Estimates, from a fitted model

For each compound: ML-estimated melting temperature [K]; ML-estimated ΔH_f [eV/atom]
LaCu: 972 -0.15
K3LaI6: 825 -1.69
CuFI: 687 -0.91
Co2BiVO6: 1333 -1.71
Te2AlO2F7: 702 -2.49
TlGa(CN)4: 445 0.29
SbBrO: 663 -1.13
Cs2InSe3: 1031 -1.17
Si0.21Pt0.79: 1584 -0.44
Cd0.8Sr0.2F2: 1288 -2.79
TlH: 379 0.23
Na3Gd4Ga3Sn2S16: 1258 -1.44
Zn2Co: 1069 -0.10
B2Sn3As8Fe3: 1103 -0.16
Tm26Ga9Os8: 1534 -0.58
Li3ZnH5: 673 -0.29